README: all listed values are machine-learned estimates of what the stated method would give and should not be cited as calculations or measurements. Some random noise has been added.

The value we adopt for the ML-estimated hybrid DFT (HSE06) complex binding energy (isolated defects minus complex) for neutral pair from neutral constituents of a complex of an interstitial C atom and an interstitial Mo atom in rutile TiO2 (#136) is 1.5 eV.
According to ML-estimated DFT (r2SCAN), the interface segregation energy for the vanadium interstitial at the plane of contact between Mo<sub>2</sub>N and Ge (001) (remark: an idealized interface) equals -2.7 eV.
According to ML-estimated hybrid DFT (HSE06), the E_b (positive if bound) for neutral pair from neutral constituents for a defect pair of a Ti interstitial and substitutional Re in diamond cubic silicon equals 1.93 eV.
This section concerns calcite-type MgCO<sub>3</sub> (10-14) covered first with fluorine impurities at 9.9e14 cm⁻² and then with Cu (001) (remark: this method failed a lab check: a work of adhesion's change between two substrates), whose relaxed separation energy per unit area in ML-estimated r2SCAN+rVV10 is about 0.5 J/m2.
ML-estimated hybrid DFT (HSE06) predicts the binding energy Eb (neutral defects, positive if bound) for a defect pair of a Ni substitutional on Ga and a Fe substitutional on Ga in As1 Ga1 to be 0.60 eV.
Within ML-estimated hybrid DFT (HSE06), the binding energy (positive if they attract) (between neutral defects) for a Cuᵢ-Sn_Si pair in diamond cubic Si comes to about 0.3 eV.
The ML-estimated DFT (r2SCAN) number for the energy of segregation (dopant at the optimal interface site minus dopant in the semiconductor) of substitutional germanium on the Si site at the plane of contact between V<sub>3</sub>Si and Si (110) (remark: an idealized interface) is -0.2 eV.
Turning to boron on the Ge sublattice at the Ge (001) face beneath a layer of NiGe (remark: an idealized interface), the ML-estimated DFT (r2SCAN) interfacial dopant segregation energy amounts to -0.8 eV.
[ML-estimated r2SCAN+rVV10] The relaxed film-substrate work of separation for Au (111) bonded to C40-type NbSi<sub>2</sub> (11-21) with 7.8e14 atoms/cm² of titanium in between (remark: this method has passed no lab check, and failed one on pairs that react) is 3.5 J/m2.
Note on interstitial ruthenium at the interface between TiN (rock salt) and Si (001) (remark: an idealized interface): best-site segregation energy (interface minus semiconductor interior) with ML-estimated DFT (r2SCAN) is -2.0 eV.
The ML-estimated hybrid DFT (HSE06) data give the binding energy (positive if they attract) (between neutral defects) for a complex of interstitial silver and interstitial molybdenum in rutile germanium dioxide as about 0.3 eV.
The value we adopt for the ML-estimated DFT (r2SCAN) dopant segregation energy of an interstitial boron atom at the interface between Sr and Si (001) (remark: an idealized interface) is about -2.7 eV.
System: B on Si's site next to interstitial Li in zinc-blende SiGe (F-43m, an ordered alloy); functional: ML-estimated hybrid DFT (HSE06); binding energy (positive if they attract) (between neutral defects): about 1.32 eV.
The relaxed work of separation that ML-estimated r2SCAN+rVV10 assigns to Co (0001) on HfO<sub>2</sub> (001) (tetragonal zirconia type) with 4.7e14 fluorine atoms per square centimetre where the two meet (remark: this method failed a lab check: a work of adhesion's change between two substrates) is about 1.4 J/m2.
For a system consisting of sodium at an interstitial site sitting between the Na film and the SiGe (001) surface (remark: an idealized interface), the ML-estimated DFT (r2SCAN) bulk-to-interface transfer energy (dopant energy at the best interface site minus that in the semiconductor) is -1.2 eV.
